These calculated values have been blurred a little, so none is exact

{"formula": "Si", "case": "substitutional selenium atom paired with a substitutional germanium atom", "xc": "approximate HSE", "E(1+/0) - E_VBM [eV]": 1.43}
{"formula": "cubic CaF2", "case": "interstitial hydrogen atom paired with an yttrium-for-calcium substitution", "xc": "approximate HSE", "E_bind for Y_Ca• + H_i′ ⇌ (Y_Ca–H_i)× (isolated defects minus complex) [eV]": 0.84}
{"formula": "α-Al2O3", "sg": "R-3c, No. 167", "case": "oxygen self-interstitial paired with a chlorine-for-oxygen substitution", "xc": "approximate HSE", "remark": "at or just beyond a band edge in HSE06", "E(1-/3-) - E_VBM [eV]": 8.08}
{"formula": "beta-Si3N4", "sg": "P63/m, No. 176", "case": "interstitial oxygen atom paired with a magnesium-for-silicon substitution", "xc": "approximate HSE", "remark": "Mg_Si–O_i(+1) can rearrange into a lower defect; Mg_Si–O_i can rearrange into a lower defect", "E_bind for EF at the VBM (isolated defects minus complex) [eV]": 1.58}
{"formula": "molybdenite (MoS2)", "sg": "P63/mmc, No. 194", "case": "molybdenum vacancy defect paired with a chlorine-for-sulfur substitution", "xc": "approximate HSE", "E(0/1-) - E_VBM [eV]": 0.15}
{"formula": "rutile GeO2", "sg": "P42/mnm, No. 136", "case": "bromine hopping between interstitial positions, q = +1", "xc": "approximate r²SCAN", "Em along [0 0 1] [eV]": 0.89}
{"formula": "alpha-SnO", "case": "interstitial hydrogen atom paired with a sodium-for-tin substitution", "xc": "approximate HSE", "remark": "at or just beyond a band edge in HSE06", "E(0/2-) - E_VBM [eV]": 0.46}
{"formula": "hafnium zirconium oxide HfZrO4", "sg": "Pc, No. 7", "case": "nitrogen-for-oxygen substitution paired with a lanthanum-for-zirconium substitution, ordered alloy phase", "xc": "approximate HSE", "E_bind for La_Zr′ + N_O••• ⇌ (La_Zr–N_O)•• (isolated defects minus complex) [eV]": 0.73}
{"formula": "monoclinic Ga2O3", "case": "titanium-for-gallium substitution paired with an aluminum-for-gallium substitution", "xc": "approximate HSE", "E_bind for Al_Ga× + Ti_Ga• ⇌ (Al_Ga–Ti_Ga)• (isolated defects minus complex) [eV]": 0}
{"formula": "aluminum nitride AlN", "case": "nitrogen self-interstitial paired with a gallium-for-aluminum substitution", "xc": "approximate HSE", "E_bind for EF at the VBM (isolated defects minus complex) [eV]": 0.44}
{"formula": "4H-SiC", "case": "chlorine-for-carbon substitution", "xc": "approximate HSE", "E_CBM - E(1+/0) [eV]": 0.25}
{"formula": "gallium arsenide GaAs", "case": "oxygen-for-arsenic substitution paired with a boron-for-gallium substitution", "xc": "approximate HSE", "remark": "the host may rearrange around O_As(-1)", "E_bind for B_Ga× + O_As′ ⇌ (B_Ga–O_As)′ (isolated defects minus complex) [eV]": 0.76}
{"formula": "orthorhombic Si2N2O", "sg": "Cmc21, No. 36", "case": "helium hopping between interstitial positions, q = 0", "xc": "approximate r²SCAN", "Em along [0 0 1] [eV]": 0.16}
{"formula": "alpha-quartz SiO2", "case": "interstitial copper atom paired with a boron-for-silicon substitution", "xc": "approximate HSE", "E_bind for EF at the VBM (isolated defects minus complex) [eV]": 1}
{"formula": "rhombohedral LaAlO3", "case": "nitrogen-for-oxygen substitution paired with a hafnium-for-aluminum substitution", "xc": "approximate HSE", "E_CBM - E(2+/0) [eV]": 4.22}
{"formula": "2H-WS2", "sg": "P63/mmc, No. 194", "case": "tungsten vacancy defect paired with a sulfur vacancy defect", "xc": "approximate HSE", "remark": "a lower state of v_S–v_W(-1) may be missing", "E(0/1-) - E_VBM [eV]": 0.54}